These calculated values have been blurred a little, so none is exact

diamond cubic silicon (Fd3̄m), Sb–C complex (Sb_Si–Cᵢ) | approximate HSE | transition level below conduction band (+1/0): 0.3 eV
C-type scandium oxide, N–vacancy complex (NO–VO) | approximate HSE | transition level below conduction band (+4/+2): 4.22 eV
cubic diamond (carbon), B–C complex (B_C–Cᵢ) | approximate HSE | transition level below conduction band (-1/-2): 0.62 eV
2H-tungsten disulfide, vacancy–vacancy complex (VS–VW) | approximate HSE (remark: a lower state of v_S–v_W(-1) may be missing) | transition level below conduction band (0/-1): 0.83 eV
wurtzite ZnO (P63mc), Cu on Zn's site next to a vacancy of O | approximate HSE | transition level below conduction band (+1/-1): 0.51 eV